Estimates for ideal, clean interfaces

According to estimated r2SCAN+rVV10, Pd(001) on MoSi-ended Mo3Si(001) (A15 structure) (remark: this method has passed no lab check, and failed one on pairs that react) has an ideal work of separation (W_sep) of 4.39 J m-2.
According to estimated r2SCAN+rVV10, a TiGa₃(001) (I4/mmm)/MgSe(100) (Fm-3m) junction (remark: this method failed a lab check: work of separation) has a separation work of 1.48 J m-2.
According to estimated r2SCAN+rVV10, an YSi₂(001) (I4₁/amd)/Th₂N₂Te(101) (I4/mmm) junction (remark: this method failed a lab check: work of separation) has a separation work of 1.23 J m-2.
At the estimated r2SCAN+rVV10 level, a NdHg(111) (Pm-3m)/CaAg(010) (Cmcm) junction shows a separation work of 1.37 J m-2.
At the estimated r2SCAN+rVV10 level, a HoHg(100) (Pm-3m)/MoB₂(10-14) (R-3m) junction shows a separation work of 3.29 J m-2.
According to estimated r2SCAN+rVV10, a Mg(10-10) (P6₃/mmc)/PtAl(110) (P2₁3) junction has a separation work of 2.59 J m-2.
At the estimated r2SCAN+rVV10 level, a NbSi₂(10-11) (P6₂22)/NiMnSb(111) (F-43m) junction shows a separation work of 3.19 J m-2.
At the estimated r2SCAN+rVV10 level, a Re(0001) (P6₃/mmc)/WB(001) (I4₁/amd) junction shows a separation work of 5.44 J m-2.
According to estimated r2SCAN+rVV10, a ZrN(100) (Fm-3m)/TeO₂(101) (P4₁2₁2) junction (remark: this method failed a lab check: work of separation) has a separation work of 2.42 J m-2.
According to estimated r2SCAN+rVV10, Ni(111) deposited on Sr-terminated orthorhombic perovskite-structured SrZrO₃(101) (remark: this method failed a lab check: a work of adhesion's change between two substrates) has an ideal work of separation (W_sep) of 1.41 J m-2.
According to estimated r2SCAN+rVV10, Fm-3m PaN(100) on Pmmn CuTe(001) has a separation work of 1.54 J m-2.
At the estimated r2SCAN+rVV10 level, K(110) deposited on N-terminated TaN(10−12) (tungsten carbide type) (remark: this method has passed no lab check, and failed one on pairs that react) shows an ideal work of separation (W_sep) of 1.32 J m-2.
At the estimated r2SCAN+rVV10 level, a Ti₂InN(0001) (P6₃/mmc)/SrTiN₂(001) (P4/nmm) junction (remark: this method failed a lab check: work of separation) shows a separation work of 0.91 J m-2.
At the estimated r2SCAN+rVV10 level, P63/mmc Tm(0001) on C2/m Nb2Se(001) shows a separation work of 2.43 J m-2.
At the estimated r2SCAN+rVV10 level, Pnma MoGe2(001) on Pnnm Pd2B(110) shows a separation work of 2.8 J m-2.
At the estimated r2SCAN+rVV10 level, a NbRh₃(110) (Pm-3m)/NbAu₂(10-11) (P6/mmm) junction shows a separation work of 3.98 J m-2.
According to estimated r2SCAN+rVV10, Fm-3m KBr(110) on F-43m HfPdSn(110) has a separation work of 0.92 J m-2.
At the estimated r2SCAN+rVV10 level, a W₅Si₃(110) (I4/mcm)/Nb₂Se₃(10-1) (P2₁/m) junction shows a separation work of 1.54 J m-2.
At the estimated r2SCAN+rVV10 level, a TbTe(100) (Fm-3m)/GaO₂H(100) (Pnma) junction (remark: this method failed a lab check: work of separation) shows a separation work of 0.88 J m-2.
According to estimated r2SCAN+rVV10, a Bi(01-12) (R-3m)/MgTe(10-10) (P6₃mc) junction (remark: this method failed a lab check: work of separation) has a separation work of 0.36 J m-2.
According to estimated r2SCAN+rVV10, a LaTe(100) (Fm-3m)/Ba₂ZnN₂(101) (I4/mmm) junction (remark: this method failed a lab check: work of separation) has a separation work of 0.45 J m-2.
At the estimated r2SCAN+rVV10 level, a NbAs(001) (I4₁md)/NiSi₃P₄(100) (I-42m) junction (remark: this method failed a lab check: work of separation) shows a separation work of 3.24 J m-2.
According to estimated r2SCAN+rVV10, a Sc₅Si₃(0001) (P6₃/mcm)/PtIn₂(111) (Fm-3m) junction has a separation work of 2.81 J m-2.
At the estimated r2SCAN+rVV10 level, a NaCl(100) (Fm-3m)/CaSe(100) (Fm-3m) junction shows a separation work of 0.27 J m-2.
According to estimated r2SCAN+rVV10, Im-3m W(100) on Pbcn W2C(111) has a separation work of 5.71 J m-2.
At the estimated r2SCAN+rVV10 level, a Ti(0001) (P6₃/mmc)/CoSi(110) (P2₁3) junction shows a separation work of 4.33 J m-2.
According to estimated r2SCAN+rVV10, a Ta(100) (Im-3m)/NaI(110) (Fm-3m) junction (remark: this method failed a lab check: work of separation) has a separation work of 0.66 J m-2.
According to estimated r2SCAN+rVV10, a BaTiO₃(110) (P4mm)/PrOBr(001) (P4/nmm) junction has a separation work of 0.52 J m-2.
At the estimated r2SCAN+rVV10 level, a PrPt₂(111) (Fd-3m)/MoO₂(101) (P4₂/mnm) junction shows a separation work of 3.27 J m-2.
According to estimated r2SCAN+rVV10, a CoSi(110) (P2₁3)/RbHoSe₂(10-14) (R-3m) junction (remark: this method failed a lab check: work of separation) has a separation work of 0.81 J m-2.
According to estimated r2SCAN+rVV10, an AuSn(10-10) (P6₃/mmc)/Pr₂O₂S(0001) (P-3m1) junction (remark: this method failed a lab check: work of separation) has a separation work of 0.64 J m-2.
According to estimated r2SCAN+rVV10, Li(110) on Si2N2O(110) (sinoite structure) (remark: this method failed its lab check) has an ideal work of separation (W_sep) of 2.36 J m-2.